Task: estimate the ML-r2SCAN with HSE06 band edges result for Ni2In on InGaP2(001) (remark: this method failed a lab check).
Answer: n-type SBH 0.87 eV

Task: estimate the ML-r2SCAN with HSE06 band edges result for the Sc2Sb–GaAs(110) interface (remark: this method failed a lab check).
Answer: n-type SBH 0.44 eV

Q: What does ML-r2SCAN with HSE06 band edges give for the TaS2–Si(111) interface (remark: this method failed a lab check)?
A: The n-type SBH is 0.22 eV.

Task: estimate the ML-r2SCAN with HSE06 band edges result for the ScAu–AlN(0001) interface (remark: this method failed a lab check).
Answer: n-type SBH 2.87 eV

Task: estimate the ML-r2SCAN with HSE06 band edges result for the Pt2Sn3–4H-SiC(0001) interface (remark: this method failed a lab check).
Answer: n-type SBH 1.56 eV

Task: estimate the ML-r2SCAN with HSE06 band edges result for ScNiSi on GaN(0001) (remark: this method failed a lab check).
Answer: n-type SBH 0.96 eV

Q: What does ML-r2SCAN with HSE06 band edges give for the HfGe–SiGe(110) interface (remark: this method failed a lab check)?
A: The n-type SBH is 0.59 eV.

Task: estimate the ML-r2SCAN with HSE06 band edges result for the ScAs–6H-SiC(000-1) interface (remark: this method failed a lab check).
Answer: n-type SBH 1.97 eV

Task: estimate the ML-r2SCAN with HSE06 band edges result for PdIn on Ge(110) (remark: this method failed a lab check).
Answer: n-type SBH 0.62 eV

Q: What does ML-r2SCAN with HSE06 band edges give for Ta3Sb on AlN(0001) (remark: this method failed a lab check)?
A: The n-type SBH is 2.49 eV.

Task: estimate the ML-r2SCAN with HSE06 band edges result for the MoB–GaN(10-10) interface (remark: this method failed a lab check).
Answer: n-type SBH 0.93 eV

Task: estimate the ML-r2SCAN with HSE06 band edges result for the ScZn–InP(110) interface (remark: this method failed a lab check).
Answer: n-type SBH 0.17 eV

Q: What does ML-r2SCAN with HSE06 band edges give for the Sn4As3–GaN(10-10) interface (remark: this method failed a lab check)?
A: The n-type SBH is 0.92 eV.

Q: What does ML-r2SCAN with HSE06 band edges give for the Zr5Te4–CdTe(110) interface (remark: this method failed a lab check)?
A: The n-type SBH is 0.16 eV.

Task: estimate the ML-r2SCAN with HSE06 band edges result for the Pt3In–ZnO(000-1) interface (remark: this method failed a lab check).
Answer: n-type SBH 0.38 eV

Q: What does ML-r2SCAN with HSE06 band edges give for the Ni2Si–c-BN(001) interface (remark: this method failed a lab check)?
A: The n-type SBH is 3.32 eV.

Q: What does ML-r2SCAN with HSE06 band edges give for the NbO–F-terminated diamond(110) interface (remark: this method failed a lab check)?
A: The n-type SBH is 0.91 eV.

Q: What does ML-r2SCAN with HSE06 band edges give for the YZn12–diamond(001) interface (remark: this method failed a lab check)?
A: The n-type SBH is 4.58 eV.

Q: What does ML-r2SCAN with HSE06 band edges give for the BaSi6–Si(111) interface, with Ag segregated at the interface (remark: this method failed a lab check)?
A: The n-type SBH is 0.61 eV.

Q: What does ML-r2SCAN with HSE06 band edges give for the MoRh3–GaN(10-10) interface (remark: this method failed a lab check)?
A: The n-type SBH is 1.28 eV.

Task: estimate the ML-r2SCAN with HSE06 band edges result for the Ni3Sn4–Ge(001) interface (remark: this method failed a lab check).
Answer: n-type SBH 0.65 eV

Task: estimate the ML-r2SCAN with HSE06 band edges result for ErH2 on N-terminated diamond(001) (remark: this method failed a lab check; 4f levels left out).
Answer: n-type SBH 3.46 eV

Task: estimate the ML-r2SCAN with HSE06 band edges result for the NiSb–Ge(001) interface (remark: this method failed a lab check).
Answer: n-type SBH 0.63 eV

Task: estimate the ML-r2SCAN with HSE06 band edges result for AuGa2 on AlN(10-10) (remark: this method failed a lab check).
Answer: n-type SBH 2.62 eV